A fitted model's guesses for real and hypothetical materials (not calculations)

[ML-r2SCAN+rVV10 with HSE06 band edges] Ba3In2O6(001) (I4/mmm) on a GeTe(100) (Fm-3m) substrate: valence offset (film less substrate) = -2.54 eV
[ML-r2SCAN on a learned potential's paths] MgSe8Zn7 (F-43m), Se_i migration, path: the easiest: migration barrier = 0.27 eV
[ML-DFT-r2SCAN] GeNi2Ta3(100) (Fd-3m): work function = 4.39 eV
[ML-r2SCAN+rVV10] P3121 AlAsO4(01-12) on F-43m GaN(100) (remark: this method failed a lab check): work of separation = 2.94 J/m²
[ML-DFT-HSE06] BrCl3Sn2 (R-3m), Ti_Sn (remark: further charges may be stable): transition level above valence band (0/-1) = 2.87 eV
[ML-r2SCAN and r2SCAN+rVV10] Cu2S9Sn3Tl4 (P1): electronic permittivity = 8.0
[an ML model of a dielectric-dependent hybrid+SOC] Ba0.5Ca0.5Zr0.75Ge0.25O3/LaAl0.75Sc0.25O3 on PrScO3(001) (remark: this method failed a lab check): electron barrier from the first layer into the second = 0.60 eV
[ML-r2SCAN+rVV10] CsI4Y (C2/c): electron effective mass = 2.08 electron masses
[ML-HSE06+SOC] Ga0.3125In0.6875P/Zn0.75Cd0.25Se0.1875Te0.8125 interface on InP(001) (remark: this method failed a lab check): electron barrier from the first layer into the second = 0.63 eV
[ML-r2SCAN+rVV10] amorphous S92Ag8 oxide (remark: a learned potential made the glass): formation energy = -1.60 eV/atom
[ML-r2SCAN with HSE06 band edges] Sc on 3C-SiC(001) (remark: this method failed a lab check): electron barrier = 0.23 eV
[an ML model of a dielectric-dependent hybrid+SOC] CaHfO3/AgTaO3 interface on La0.5Bi0.5Al0.25Sc0.75O3(001) (remark: this method failed a lab check): electron barrier from the first layer into the second = -2.44 eV